Predictions of a model fitted to DFT for possibly hypothetical materials.

Y6MgZn2 (space group Immm), Zn and Mg on each other's sites, charge: 0 by ML-r2SCAN meta-GGA → formation energy of a close antisite pair 0.11 eV
BiAl4Se8 (space group No. 166) by ML-r2SCAN meta-GGA → estimated E_gap 0.00 eV
scandium niobate (ScNbO4) (space group No. 12), single Sc ↔ Nb site swap, charge: 0 by ML-r2SCAN meta-GGA → formation energy of a close antisite pair 1.16 eV
LuWN3 (21-1) (space group No. 11), from the bulk band edges by ML-r2SCAN meta-GGA → ionization potential (IP) 5.66 eV
Tm2N (01-15) (space group No. 166) by ML-r2SCAN meta-GGA → surface energy γ 1.24 J m⁻²
Ba6InN (space group C2/m) by ML-r2SCAN+rVV10 → estimated E_gap 0.00 eV
BaH2Se2 (space group No. 62), Ni replacing H (Ni_H) by ML-r2SCAN with HSE06 band edges (remark: further charges may be stable) → (0/1-) charge transition level above the VBM 1.93 eV
Ga24HfSi5O48 (space group No. 10) by ML-r2SCANh → estimated E_gap 4.29 eV
Nd2SnN2 (space group No. 139) by ML-r2SCAN+rVV10 → rigidity modulus 40.5 GPa
BiNbO4 (space group Cc) by ML-r2SCAN meta-GGA → electron band mass 1.46 m0
hexagonal Na3Sb (10-11)/triclinic Te3SeO8 (001) interface by ML-r2SCAN+rVV10 (remark: this method failed a lab check) → work of separation (WoS) 0.64 J m⁻²
KNaLi2Hf2O6 (space group No. 63), T/K = 300 by ML-r2SCAN+U → lattice contribution to thermal conductivity in the isotopically pure limit 4.7 W/(m K)
a-Al19.3Si17.8O59.8N3.1 by ML-r2SCAN+rVV10 (remark: a learned potential made the glass) → modulus of elasticity 107 GPa
Mg7SiN6 (space group No. 72) by ML-r2SCAN meta-GGA (remark: without LO-TO splitting) → ω_max(Γ) 844 cm-1
plutonium tetrafluoride (PuF4) (space group No. 141) by ML-HSE06 hybrid DFT → estimated E_gap 3.87 eV
HfCuSn (space group No. 186) by ML-r2SCAN meta-GGA → formation energy per atom -0.28 eV/atom
Sc8TiCo2AsN3 (space group Pm), neutral As vacancy, As-rich by ML-r2SCAN meta-GGA → energy of formation 4.13 eV
tetragonal SnO2 (110)/cubic InSb (110) interface by ML-r2SCAN+rVV10 (remark: this method failed a lab check) → work of separation (WoS) 1.08 J m⁻²
BiInSi2Te6 (space group No. 146), neutral In monovacancy (V_In), at the In-rich extreme by ML-r2SCAN+rVV10 → energy of formation 2.48 eV
CaBi2P (space group No. 57) by ML-r2SCAN+rVV10 → formation energy per atom -0.52 eV/atom
LaNdTeO2 (space group No. 2) by ML-HSE06 hybrid DFT → optical dielectric constant 5.71
ZrBiRuCO7 (space group No. 149) by ML-r2SCAN meta-GGA → compression modulus 152 GPa
MgV2O6 (space group Amm2) by ML-r2SCAN meta-GGA → electron band mass 2.39 m0
Ca4Mg12SiSn12Rh6 (space group No. 123) by ML-r2SCAN meta-GGA → intraband plasma frequency 3.73 eV
Sr3AlP3 (space group No. 64), Si replacing Al (Si_Al), growth conditions giving the lowest defect formation energy by ML-r2SCAN+rVV10 with HSE06 band edges (remark: further charges may be stable) → energy of defect formation with the Fermi level at the gap centre 0.17 eV
Rh (001)/Mo2N (101) (anti-anatase type) by ML-r2SCAN+rVV10 (remark: this method failed a lab check) → interfacial cleavage energy 4.39 J m⁻²
ε-Cu15Si4 (100)/tetragonal VNi3 (001) interface by ML-r2SCAN+rVV10 (remark: this method failed a lab check) → work of separation (WoS) 4.22 J m⁻²
Al15Ga5Fe3Si2Tc5 (space group No. 182) by ML-r2SCAN meta-GGA → estimated E_gap 0.00 eV
NaKGeF6 (space group No. 149) by ML-r2SCAN meta-GGA → electron band mass 0.69 m0
Li4VNi4Mo3N3 (space group No. 123) by ML-HSE06 hybrid DFT → estimated E_gap 0.00 eV
amorphous Zn58S27Si15 oxide by ML-r2SCAN+rVV10 (remark: a learned potential made the glass) → mass per unit volume 4.01 g/cc
SrTa6Bi2O14 (space group No. 26) by ML-r2SCAN meta-GGA → rigidity modulus 90 GPa